Estimates from a network trained on simulations for known or invented materials

With ML-DFT (r2SCAN), we obtain for the (001) facet of Mn₅Y₂S₈ (I4̄m2) an ionisation energy of 5.82 eV.
Calculations on the (001) surface of PbCuPuS3 (P21/m) with ML-r²SCAN+rVV10 yield an ionisation energy of 4.34 eV.
With ML-DFT (r2SCAN), we obtain for the (0001) facet of YIrH₆ (P3₂21) an ionisation energy of 5.89 eV.
With ML-DFT (r2SCAN), we obtain for the (213̄1) facet of Y₃GaO₆ (R3̄) an ionisation energy of 5.21 eV.
With ML-r²SCAN+rVV10, we obtain for the (111) facet of Fr₂Pd₃S₄ (Fmmm) an ionisation energy of 3.98 eV.
Calculations on the (100) surface of Pb2GeTe2Se2 (P21/m) with ML-r²SCAN+rVV10 yield an ionisation energy of 4.90 eV.
Calculations on the (011) surface of Ba6Sn3Te2O18 (Immm) with ML-DFT (r2SCAN) yield an ionisation energy of 4.67 eV.
Calculations on the (112̄) facet of LaAgGe₃Se₁₀ (P2₁/c) with ML-r²SCAN+rVV10 yield an ionisation energy of 5.44 eV.
With ML-r²SCAN+rVV10, we obtain for the (101̄3) facet of CsScTe₂ (P6₃/mmc) an ionisation energy of 3.83 eV.
With ML-r²SCAN+rVV10, we obtain for the (10-12) surface of Sr8PdHf7O24 (P-3m1) an ionisation energy of 4.78 eV.
With ML-r²SCAN+rVV10, we obtain for the (120) facet of PHIrN₃F₆ (Pmmm) an ionisation energy of 7.24 eV.
Calculations on the (102) facet of Mg₁₂Zn₅Ti₂O₂₁ (C2) with ML-DFT (r2SCAN) yield an ionisation energy of 5.21 eV.
With ML-r²SCAN+D4, we obtain for the (001) surface of La3Gd4BO12 (C2/c) an ionisation energy of 5.04 eV.
Calculations on the (010) facet of LiSn₂Br₅ (Imm2) with ML-r²SCAN+rVV10 yield an ionisation energy of 6.50 eV.
Calculations on the (011) facet of Cs₃Nb₂TlAs₂O₆F₁₂ (P2₁/c) with ML-DFT (r2SCAN) yield an ionisation energy of 6.72 eV.
Calculations on the (0001) surface of NaRhO2 (R-3m) with ML-DFT (r2SCAN) yield an ionisation energy of 1.43 eV.
With ML-r²SCAN+rVV10, we obtain for the (100) facet of CrSbO₂(OH)₂ (C2/m) an ionisation energy of 4.55 eV.
With ML-DFT (r2SCAN), we obtain for the (201) surface of SrBe2F6 (Pnma) an ionisation energy of 8.96 eV.
With ML-r²SCAN+rVV10, we obtain for the (111) facet of Ba₃N₂ (Ia3̄) an ionisation energy of 1.76 eV.
Calculations on the (001) surface of Tl2Co2SnS4 (Ibam) with ML-DFT (r2SCAN) yield an ionisation energy of 3.84 eV.
Calculations on the (100) facet of Na₃AlS₂ (P4₂/mnm) with ML-DFT (r2SCAN) yield an ionisation energy of 2.87 eV.
With ML-DFT (r2SCAN), we obtain for the (110) surface of Cd2SO5 (C2/c) an ionisation energy of 6.96 eV.
With ML-DFT (r2SCAN), we obtain for the (110) facet of Sc₃InFe₂Te₆Se₂ (Cmc2₁) an ionisation energy of 5.12 eV.
With ML-DFT (r2SCAN), we obtain for the (203̄) facet of LaScCl₄F₂ (C2) an ionisation energy of 8.23 eV.
With ML-r²SCAN+rVV10, we obtain for the (102) surface of BaLaTaO5 (P21/c) an ionisation energy of 5.15 eV.
Calculations on the (001) facet of Pb₂HfRuO₆ (Pmma) with ML-DFT (r2SCAN) yield an ionisation energy of 4.11 eV.
Calculations on the (110) facet of YCu₅S₄ (Immm) with ML-r²SCAN+rVV10 yield an ionisation energy of 4.63 eV.
Calculations on the (10-1) surface of BaV4O11 (C2/m) with ML-DFT (r2SCAN) yield an ionisation energy of 8.07 eV.
Calculations on the (001) facet of SbO₂ (P2₁/c) with ML-DFT (r2SCAN) yield an ionisation energy of 6.28 eV.
With ML-r²SCAN+U, we obtain for the (001) facet of Mn₂Ni₂Au₄NCl₁₃ (C2/m) an ionisation energy of 6.55 eV.
With ML-DFT (r2SCAN), we obtain for the (100) facet of Cd₃Hf₂O₇ (Cmcm) an ionisation energy of 5.92 eV.
Calculations on the (112̄0) facet of CrVP₂Se₆ (R3̄) with ML-r²SCAN+rVV10 yield an ionisation energy of 5.32 eV.